These calculated values have been blurred a little, so none is exact

4H-SiC (space group P6₃mc), vacancy–O complex (V_C–O_C) by approximate DFT-HSE06 -> trap level E_t − E_v (0/-) 2.72 eV